To the reader: each result here is what a machine-learned model estimates the named functional would give, not a calculation or measurement. Some random noise has been added.

For reference, the estimated DFT-HSE06 association energy (neutral defects, positive means attraction) for a sodium substitutional on molybdenum adjacent to fluorine in an interstitial position in molybdenite (moly disulfide) (P6₃/mmc, no. 194) is 1.3 eV.
As for an extra Pd atom between lattice sites at the buried interface of PdGe-covered Ge(111) (remark: an idealized interface), the interfacial segregation energy with estimated DFT-r2SCAN comes out at -1.9 eV.
Question: For Na on Ga's site next to interstitial Ag in wurtzite GaN (P63mc), what is the pair binding energy (energy cost of separating the pair) for neutral defects in estimated DFT-HSE06? Answer: 4.4 eV.
In estimated DFT-r2SCAN, the bulk-to-interface transfer energy (dopant energy at the best interface site minus that in the semiconductor) associated with one In atom in place of a host Si atom at the interface of SiGe(110) with an overlayer of IrSi (MnP type) (remark: an idealized interface) is -0.64 eV.
For the complex binding energy for neutral pair from neutral constituents (positive if bound) for a carbon–tantalum defect pair (C_{Si}–Ta_{i}) in diamond cubic silicon, the estimated DFT-HSE06 value is 0.1 eV.
When N at the O position neighboring interstitial Zn in cassiterite (SnO$_2$) is treated with estimated DFT-HSE06, the binding energy (positive if they attract) (between neutral defects) is 2.8 eV.
